SrZn2P2(0001)/MgF2(100) interface by ML-r2SCAN+rVV10 (remark: this method failed a lab check) -> work of separation 0.33 J/m²
YWO4Br (P-1) by ML-HSE06 -> predicted band gap 3.61 eV
Lu2MnRu3Sb4 (P-4m2) by ML-r2SCAN -> plasma frequency 2.88 eV
PbTiO3/BiAl0.75Sc0.25O3 on BiAl0.75Sc0.25O3(001) by an ML model of a dielectric-dependent hybrid with spin–orbit coupling (remark: this method failed a lab check) -> electron barrier from the first layer into the second 0.55 eV
amorphous Ge11In8As41Se40 by ML-r2SCAN+D3 (remark: a learned potential made the glass) -> formation energy -0.11 eV/atom
amorphous Ge36Se6S58 by ML-r2SCAN+D3 (remark: a learned potential made the glass) -> formation energy -0.26 eV/atom
AlPSb (75% Sb)–In0.1875Al0.8125As0.375Sb0.625 heterointerface, pseudomorphic on AlAs(110) by ML-HSE06 with spin–orbit coupling (remark: this method failed a lab check) -> hole barrier from the first layer into the second -0.11 eV
La2AuGa2 (C2/m) by ML-r2SCAN, from the Fermi surface -> mean plasma frequency 2.30 eV
Sr3NiRu2O9 (10-10) (P6_3/mmc) by ML-r2SCAN -> surface energy 1.08 J/m²
amorphous Co82Si9P9 by ML-r2SCAN (remark: a learned potential made the glass) -> density 8.15 g/cm³
single-layer Sb2Te3/Ga(010) interface by ML-r2SCAN+rVV10 with HSE06 band edges (remark: this method failed a lab check) -> electron barrier -0.22 eV
K4TeO5 (P-1) by ML-r2SCAN -> mean electron effective mass 0.54 electron masses